Task: estimate the ML-r2SCAN result for intermetallic La₂Mg₄Cu₁₅Pd₃ (Cmcm, #63).
Answer: electron-phonon resistivity at 300 K 20.9 micro-ohm cm

Q: What does ML-r2SCAN+rVV10 give for the Cu(110)/ML PtS₂ contact?
A: The unrelaxed work of adhesion is 1.43 J/m^2.